ML estimates for possibly hypothetical materials (not calculations):

Compound & Symmetry & Case & Method & Ionization potential (IP) [eV] \\
\hline
Ra2Ca2SiTe2 (110) surface & Fdd2 & - & ML-r2SCAN+rVV10 & 3.16 \\
Na3Ni2SbO6 & C2/m & (510) surface & ML-r²SCAN & 4.26 \\
HfNb4Te3Os3S11 & P63/mmc & (10-10) surface & ML-r2SCAN+rVV10 & 4.67 \\
AgMg2GaSe4 (102) surface & I-42m & - & ML-r²SCAN & 5.85 \\